crystal	method	remark	Young's modulus [GPa]
glassy (TiO<sub>2</sub>)<sub>0.753</sub>(B<sub>2</sub>O<sub>3</sub>)<sub>0.176</sub>(GeO<sub>2</sub>)<sub>0.071</sub>	ML-r²SCAN+rVV10	a learned potential made the glass	91
amorphous Fe53B30Sc17	ML-r2SCAN	a learned potential made the glass; the modulus is about 15% above a fully relaxed glass's	152